Estimated by a model fitted to DFT

We ran ML-estimated r2SCAN+rVV10 on the calcium oxide (100)/Ba2BiSbO6(11-20) interface and found that its separation work is 0.82 J m-2.

When Fd-3m TiW(111) [bcc (111)] on Im-3m W(110) is calculated with ML-estimated r2SCAN+rVV10, the separation work is 4.97 J m-2.

When the indium nitride (11-20)/silver thioarsenite (11-20) interface is calculated with ML-estimated r2SCAN+rVV10, the separation work is 1.03 J m-2.

When the CaTi2O4(021)/TmAu(110) interface is calculated with ML-estimated r2SCAN+rVV10, the separation work is 2.68 J m-2.

We ran ML-estimated r2SCAN+rVV10 on the potassium chloride (100)/cobalt(II) oxide (100) interface and found that its separation work is 0.5 J m-2.

When P-3m1 Sb2Te(0001) on R-3m RbSmS2(0001) is calculated with ML-estimated r2SCAN+rVV10 (remark: this method failed a lab check: work of separation), the separation work is 0.24 J m-2.

When calcium(001) bonded to lithium oxide (110) (antifluorite type) is calculated with ML-estimated r2SCAN+rVV10 (remark: this method failed a lab check: a work of adhesion's change between two substrates), the ideal work of separation (W_sep) is 0.76 J m-2.

When Fm-3m Al(111) on Pm-3m TbHg(111) is calculated with ML-estimated r2SCAN+rVV10, the separation work is 2.1 J m-2.

When the thorium oxytelluride (001)/zinc tin antimonide (100) interface is calculated with ML-estimated r2SCAN+rVV10, the separation work is 0.18 J m-2.

We ran ML-estimated r2SCAN+rVV10 on the PdCu3(110)/tungsten disilicide (001) interface and found that its separation work is 3.78 J m-2.

We ran ML-estimated r2SCAN+rVV10 on the Co2MnSi(110)/PtSn2(111) interface and found that its separation work is 2.06 J m-2.

We ran ML-estimated r2SCAN+rVV10 on the Hf2Te(001)/MgPd(110) interface and found that its separation work is 1.45 J m-2.